ML-DFT (r2SCAN) gives KP4N7 (space group C2/c, monoclinic) an elastic constant (C13) of 56 GPa.